# ML estimates for real and hypothetical materials

La2Cu5Ag5 (Pmmm) by ML-DFT-r2SCAN => ratio of absorption cross-section to particle volume for a small sphere suspended in water at wavelengths of 700 to 1350 nm 4.12 μm²/μm³
Zr3Pd2 (Pm) by ML-DFT-r2SCAN => ratio of absorption cross-section to particle volume for a small sphere suspended in water at wavelengths of 700 to 1350 nm 4.47 μm²/μm³
Pd3Ga (Pmmn) by ML-DFT-r2SCAN => ratio of absorption cross-section to particle volume for a small sphere suspended in water at wavelengths of 700 to 1350 nm 4.60 μm²/μm³
CuAuTe2 (I-42d) by ML-r2SCAN+rVV10 => ratio of absorption cross-section to particle volume for a small sphere suspended in water at wavelengths of 700 to 1350 nm 5.16 μm²/μm³
Al11Zn9SiNi13Rh2 (P-1) by ML-DFT-r2SCAN => ratio of absorption cross-section to particle volume for a small sphere suspended in water at wavelengths of 700 to 1350 nm 5.99 μm²/μm³
Pd2NiAl (I4/mmm) by ML-DFT-r2SCAN => ratio of absorption cross-section to particle volume for a small sphere suspended in water at wavelengths of 700 to 1350 nm 4.60 μm²/μm³
SrCuGa (P-6m2) by ML-DFT-r2SCAN => ratio of absorption cross-section to particle volume for a small sphere suspended in water at wavelengths of 700 to 1350 nm 5.43 μm²/μm³
InCe5S8 (C2/m) by ML-DFT-r2SCAN => ratio of absorption cross-section to particle volume for a small sphere suspended in water at wavelengths of 700 to 1350 nm 3.31 μm²/μm³